Machine-learning estimates (not first-principles results):

ML-r2SCAN+rVV10 and HSE06 run on Cd4BeTe5 (P3m1) finished: static dielectric constant = 9.6
ML-r²SCAN run on Hf3Cu4SiNi4O16 (Cmcm) finished: static dielectric constant = 14.0
ML-r2SCAN+U+rVV10 and PBEsol+U run on CsVI3 (C2/c) finished: static dielectric constant = 6.8
ML-r²SCAN run on Ce3FeAlS7 (P63) finished: static dielectric constant = 19.2
ML-HSEsol run on YTaNi2Sn2 (Pmn21) finished: static dielectric constant = 23.4
ML-r2SCAN and r2SCAN+rVV10 run on Rb2UO2Cl4 (P-1) finished: static dielectric constant = 5.70
ML-r2SCANh run on NaLi5O3 (P4/nmm) finished: static dielectric constant = 9.2
ML-r²SCAN run on Ba3Al6Si2O16 (P1) finished: static dielectric constant = 9.3
ML-r2SCAN+U and HSE06 run on SnCa3O9 (Cc) finished: static dielectric constant = 9.6
ML-r2SCAN and PBEsol+U run on Li6Ta2MnSe7 (Pm) finished: static dielectric constant = 14.3
ML-r2SCAN and HSE06 run on Pb2ZrO6 (Pbcn) finished: static dielectric constant = 21.2
ML-r2SCAN+U and HSE06 run on Ba2CoSi2O7 (Pnnm) finished: static dielectric constant = 8.7
ML-r2SCAN and r2SCAN+rVV10 run on BaMg3S4 (P63/mmc) finished: static dielectric constant = 14.2
ML-r²SCAN run on Ti23AgSe3O53 (P1) finished: static dielectric constant = 37.0
ML-PBE0 run on BaCl2 (Pa-3) finished: static dielectric constant = 9.4
ML-HSE run on LaHfTaO6 (Pc) finished: static dielectric constant = 32.6